## hexagonal InGaO3(11-20) on tetragonal NaMgAs(001)
ML-r2SCAN+rVV10 results
remark: this method failed a lab check
work of separation: 1.11 J m⁻²

## hexagonal beryllium oxide (0001)A on trigonal lanthanum oxide (0001), lattice match 3
ML-r2SCAN+rVV10 results
remark: this method failed a lab check
work of separation: 2.04 J m⁻²